Estimates, from a fitted model

Each compound, then its ML-estimated Debye temperature Θ_D [K]
Ba0.5Cd0.5F2: 275
V4Nb2MgBa9O25: 353
CrTaGe: 375
TbGe2Ir2 (I4/mmm): 275
Mn11B8Pb3C3: 442
PtZnBa3O6: 324
Co2LaB2C: 492
SnBi3: 120
HfSe2Sn: 198
MgCd2As2: 231
KAgTe2: 150
BiYb (P63/mmc): 142
Ni4Hf2P3 (P-62m): 383
Mo3B: 547
In7AlSb8: 211
Cd3Rh: 230
CoMnNd2O6: 410
WTe1.8B0.2: 163
HoCr1.7V0.3Si2: 440
Sn41B8: 200
Sn5Cu4Er2: 262
CoYbGe2: 264
NbNCu4: 343
In0.95Sn0.05Te (Fm-3m): 155
MnKI2OF4: 190
GdGe12Ru4: 354
Ag4TeO5: 237
LuSn0.06Ge0.94Au: 248
Cu5GeY: 335
VFeC2N3F5: 294
OsC4Br2O4: 167
Tl2TaKS4: 131